Surrogate-model predictions

## ZrHfO4 (Pc, no. 7), Re_Hf-Si_Hf associate, compositionally ordered alloy
surrogate HSE06 results
E_bind (positive means attraction) for (Re_Hf–Si_Hf)[3-] formed from Re_Hf[2-] + Si_Hf[1-]: 0.15 eV

## rutile SnO2 (P42/mnm), As on Sn's site next to La on Sn's site
ML-HSE06 results
E_bind (positive means attraction) for Fermi energy at the valence band edge: 0.43 eV